# Machine-learning estimates for possibly hypothetical materials

- tetragonal cesium praseodymium fluoride (CsPrF4) (P42/n), F vacancy (V(F)): ML-HSE (remark: further charges may be stable; 4f levels left out) (0/+1) charge transition level above the VBM 7.17 eV
- rhombohedral lanthanum silver oxide (LaAgO2) (R-3m), O interstitial (O(i)): ML-r2SCAN with HSE06 band edges (remark: further charges may be stable) (0/+1) charge transition level above the VBM 0.75 eV
- orthorhombic magnesium niobium oxide (MgNb2O6) (Pbcn), H interstitial (H(i)): ML-HSE (remark: further charges may be stable) (0/+1) charge transition level above the VBM 4.19 eV
- tetragonal MgMoTeO6 (P-421m), O interstitial (O(i)): ML-HSE (remark: further charges may be stable) (0/+1) charge transition level above the VBM 1.24 eV
- orthorhombic strontium magnesium silicide (SrMgSi) (Pnma), Mg interstitial (Mg(i)): ML-r2SCAN with HSE06 band edges (remark: further charges may be stable) (0/+1) charge transition level above the VBM 0.35 eV
- monoclinic YP5O14 (C2/c), O interstitial (O(i)): ML-DD-RSH-CAM (remark: further charges may be stable) (0/+1) charge transition level above the VBM 3.85 eV
- orthorhombic potassium bismuth copper sulfide (KBi2CuS4) (Cmc21), Zn substitutional on Cu (Zn(Cu)): ML-r2SCAN with HSE06 band edges (remark: further charges may be stable) (0/+1) charge transition level above the VBM 1.50 eV
- cubic ordered ZnSe0.75S0.25 (P-43m), Al substitutional on Zn (Al(Zn)): ML-r2SCAN with HSE06 band edges (remark: further charges may be stable) (0/+1) charge transition level above the VBM 2.56 eV
- tetragonal beryllium mercury cadmium selenide (BeHgCd2Se4) (I-42m), Fe substitutional on Be (Fe(Be)): ML-HSE (remark: further charges may be stable) (0/+1) charge transition level above the VBM 0.59 eV
- Ag2ZnSiSe4 (I-4), P on Si's site: ML-HSE (remark: further charges may be stable) (0/+1) charge transition level above the VBM 1.56 eV
- orthorhombic Al2SiO5 (Pbam), O interstitial (O(i)): ML-HSE (remark: further charges may be stable) (0/+1) charge transition level above the VBM 1.27 eV
- tetragonal sodium lithium mercury oxide (NaLiHgO2) (P4/nmm), O interstitial (O(i)): ML-r2SCAN with HSE06 band edges (remark: further charges may be stable) (0/+1) charge transition level above the VBM 0.53 eV
- CuBO2 (I-42d), Mg on Cu's site: ML-HSE (remark: further charges may be stable) (0/+1) charge transition level above the VBM 2.94 eV
- orthorhombic Ag3TaSe2S2 (Cmm2), Mn substitutional on Ta (Mn(Ta)): ML-r2SCAN+rVV10 with HSE06 band edges (remark: further charges may be stable) (0/+1) charge transition level above the VBM 0.08 eV
- Zn8As9 (Ia-3d), As vacancy: ML-r2SCAN+rVV10 with HSE06 band edges (remark: further charges may be stable) (0/+1) charge transition level above the VBM 0.65 eV
- monoclinic Li2CdSnSe3S (Cm), Sb substitutional on Sn (Sb(Sn)): ML-HSE (remark: further charges may be stable) (0/+1) charge transition level above the VBM 1.55 eV
- Ba2Ga2Se5 (Pbca), Ga vacancy: ML-r2SCAN with HSE06 band edges (remark: further charges may be stable) (0/+1) charge transition level above the VBM 0.86 eV
- RuMo2Se4 (P-1), interstitial Li: ML-DD-RSH-CAM (remark: further charges may be stable) (0/+1) charge transition level above the VBM 0.89 eV
- Rb2CeW3O12 (R-3m), Sb on Rb's site: ML-DD-RSH-CAM (remark: further charges may be stable) (0/+1) charge transition level above the VBM 3.76 eV
- orthorhombic gallium aluminum phosphide (GaAl2P3) (Cmc21), O substitutional on P (O(P)): ML-DD-RSH-CAM (remark: further charges may be stable) (0/+1) charge transition level above the VBM 1.66 eV
- cubic calcium zinc cadmium telluride (Ca2Zn3Cd3Te8) (P-43m), Zn interstitial (Zn(i)): ML-HSE (remark: further charges may be stable) (0/+1) charge transition level above the VBM 1.62 eV
- tetragonal barium yttrium oxide (Ba3Y2O6) (I4/mmm), F substitutional on O (F(O)): ML-HSE (remark: further charges may be stable) (0/+1) charge transition level above the VBM 3.66 eV
- TeSe (P1), F on Se's site: ML-DD-RSH-CAM (remark: further charges may be stable) (0/+1) charge transition level above the VBM 0.49 eV
- Sc4SeS5 (C2/m), interstitial H: ML-DD-RSH-CAM (remark: further charges may be stable) (0/+1) charge transition level above the VBM 1.25 eV
- rhombohedral SmOBr (R-3m), O vacancy (V(O)): ML-r2SCAN with HSE06 band edges (remark: further charges may be stable; 4f levels left out) (0/+1) charge transition level above the VBM 3.52 eV
- MgZnSeS (P3m1), V on Mg's site: ML-r2SCAN with HSE06 band edges (remark: further charges may be stable) (0/+1) charge transition level above the VBM 1.89 eV
- cubic zirconium tin oxide (Zr3SnO8) (P4332), Sn-on-O antisite defect (Sn(O)): ML-r2SCAN with HSE06 band edges (remark: further charges may be stable) (0/+1) charge transition level above the VBM 3.64 eV
- orthorhombic sodium gold antimonide (Na2AuSb) (Cmcm), Ca substitutional on Na (Ca(Na)): ML-r2SCAN+rVV10 with HSE06 band edges (remark: further charges may be stable) (0/+1) charge transition level above the VBM 0.67 eV
- monoclinic sodium scandium neptunium sulfide (Na3ScNp2S6) (C2/m), Sc interstitial (Sc(i)): ML-HSE (remark: further charges may be stable) (0/+1) charge transition level above the VBM 1.47 eV
- monoclinic Be2Ge2AsP3 (C2), Ba substitutional on Ge (Ba(Ge)): ML-r2SCAN with HSE06 band edges (remark: further charges may be stable) (0/+1) charge transition level above the VBM 0.25 eV
- triclinic SbTeS2 (P1), S vacancy (V(S)): ML-HSE (remark: further charges may be stable) (0/+1) charge transition level above the VBM 0.38 eV
- TiIrP (F-43m), interstitial Ir: ML-r2SCAN with HSE06 band edges (remark: further charges may be stable) (0/+1) charge transition level above the VBM 0.80 eV